Estimates for ideal, clean interfaces

Formula & Functional & Remark & Work of separation [J/m²] \\
\hline
P-3m1 PtSe2(0001) on I4/mmm Li2CN2(101) & ML-estimated r2SCAN+rVV10 & this method failed a lab check: work of separation & 0.31 \\
I4/mmm Pt2Si(100) on Im-3m W(100) & ML-estimated r2SCAN+rVV10 & - & 4.39 \\